Learned estimates of DFT results (not calculations):

We ran ML-DFT-r2SCAN on Sr6HgPbO8 (Pm-3m, no. 221) and found that its ε(0) is 33.3.
When the point defect V_N^{0} in Sc3HgN (Pm-3m, no. 221) (N-rich chemical potentials) is calculated with ML-DFT-r2SCAN, the E_f is 5.07 eV.
When the SrIn2S4 homobilayer is calculated with ML-r²SCAN+rVV10 (remark: this method failed a lab check), the W_sep is 0.357 J/m2.
We ran ML-DFT-r2SCAN on RuTa2In4 (Cmcm) and found that its enthalpy of formation is 0.00 eV per atom.
When the point defect Si_Sb in antimony triiodide (SbI3) (R-3, no. 148) is calculated with ML-DD-RSH-CAM (remark: further charges may be stable), the (0/-) acceptor level above the valence band is 1.53 eV.
When Nb3AgSnSe2O13 (C2/c, no. 15) is calculated with ML-DFT-r2SCAN, the electron band mass is 2.27 m_0.
When amorphous 46La2O3·29.2TiO2·17.5SiO2·7.3ZnO is calculated with ML-r²SCAN with HSE06's shift (remark: a learned potential made the glass; this method failed a lab check), the estimated Tauc band gap is 4.73 eV.
We ran ML-DFT-r2SCAN on Pb3Y on top of HfO2 (remark: a learned potential made the glass) and found that its unrelaxed work of separation is 1.46 J/m2.
We ran an ML model of a learned potential on amorphous Ge34As20Sb15S31 and found that its mass density is 4.32 g/cm³.
We ran ML-r²SCAN with HSE06 band edges on Sc on Sr's site in Sr3WO6 (R-3) (remark: further charges may be stable) and found that its (+/0) donor level above the valence band is 3.84 eV.
When the Ga0.75In0.25Sb/AlSb interface, pseudomorphic on Si0.125Ge0.875(110) is calculated with ML-HSE06 + spin-orbit coupling (remark: this method failed a lab check), the CBM of AlSb relative to In0.25Ga0.75Sb is 0.03 eV.
When Pm-3m NdB6(111) on Fm-3m SnTe(100) is calculated with ML-r²SCAN+rVV10 (remark: this method failed a lab check), the ideal work of separation is 0.68 J/m2.
When Os2As3P (Pm) is calculated with ML-r²SCAN+rVV10, the K_0 is 195 GPa.
When amorphous Ag62Si38 is calculated with ML-r²SCAN+rVV10 (remark: a learned potential made the glass), the Young's modulus (Y) is 65 GPa.
When Sc4P3Rh3O18 (P1, no. 1) is calculated with ML-DFT-r2SCAN, the high-frequency dielectric constant ε_∞ (r2SCAN) is 4.68.
We ran ML-DFT-r2SCAN on ordered ZrW0.75Mo1.25 (Ibca, no. 73) and found that its shear modulus G is 72 GPa.
We ran ML-DFT-HSE06 on the point defect Pd_S in K2ZnSb(SH)S3 (P-1, no. 2) (remark: further charges may be stable) and found that its (0/-) acceptor level above the valence band is 2.28 eV.
We ran ML-DFT-r2SCAN on Sr2LaAg5S6 (C2/m, no. 12) and found that its ε(0) is 15.2.
We ran ML-DFT-r2SCAN on KCuFe2S4 (P2/c) and found that its estimated band gap is 0.85 eV.
When the point defect V_Ta^{0} in Y4TaIn5 (P4/mmm, no. 123) (Ta-rich chemical potentials) is calculated with ML-DFT-r2SCAN, the E_f is 0.60 eV.
We ran ML-r²SCAN+rVV10 with HSE06 band edges on a P6_3/mmc Be(0001) contact on I4/mmm Bi2O2Se(112) (remark: this method failed a lab check) and found that its barrier height Φ_Bn is -0.36 eV.
When Pm-3m Ni3Ge(100) on a Fd-3m Lu2Ti2O7(100) substrate is calculated with ML-r²SCAN+rVV10 (remark: this method failed a lab check), the ideal work of separation is 1.45 J/m2.
We ran ML-r²SCAN+rVV10 on cadmium tin arsenide (CdSnAs2) (I-42d, no. 122) and found that its orientation-averaged linear expansion coefficient α(300 K) is 5.1 ppm/K.
When amorphous Nb49Te25Se26 is calculated with ML-r²SCAN with HSE06's shift (remark: a learned potential made the glass; this method failed a lab check), the estimated Tauc band gap is 1.87 eV.
When amorphous Ge8S86As6 is calculated with ML-r²SCAN+rVV10 (remark: a learned potential made the glass), the mass density is 2.31 g/cm³.
We ran ML-DD-RSH-CAM on O vacancy in NaLaZr2O6 (Imm2) (remark: further charges may be stable) and found that its (0/-) acceptor level above the valence band is 5.84 eV.
When a Ba2PrGaSe5(100) slab (Cmc2_1, no. 36) (from the bulk band edges) is calculated with ML-r²SCAN+rVV10 (remark: 4f levels left out), the ionization potential (IP) is 4.92 eV.
We ran ML-r²SCAN with hybrid band edges on the Zr0.7Ta0.3O2.15/SiGe3 interface (remark: a learned potential made the glass; this method failed a lab check) and found that its electron barrier height is 1.61 eV.
We ran ML-r²SCAN+U on Co3Sc3Sb2O16 (P-1) and found that its enthalpy of formation is -2.01 eV per atom.
We ran ML-DFT-HSE06 on the point defect H_i in chromium disilicide (CrSi2) (P6_222, no. 180) (remark: further charges may be stable) and found that its (+/0) donor level above the valence band is 0.90 eV.
When BiGaO3 (Pc, no. 7) is calculated with ML-DFT-r2SCAN (remark: without LO-TO splitting), the top zone-centre optical mode is 697 cm⁻¹.
When SrNi2RuGa4 (R-3m, no. 166) is calculated with ML-DFT-r2SCAN, the estimated band gap is 0.00 eV.